Estimates for ideal, clean interfaces

| compound | functional | interfacial work of separation [J/m²] |
|---|---|---|
| Hf2Si(001)/PrCd(111) stack | ML-r2SCAN+rVV10 | 2.6 |
| Mo(100)/TiSe(10-10) stack | ML-r2SCAN+rVV10 | 3.1 |